A fitted model's guesses for real and hypothetical materials (not simulated directly)

[ML-r2SCAN+rVV10] triclinic KRaSe₃ [P1̄]: density = 4.82 g/cm³
[ML-HSE06] NaMnPO4 [Pnma]: largest atomic moment = 4.3 μB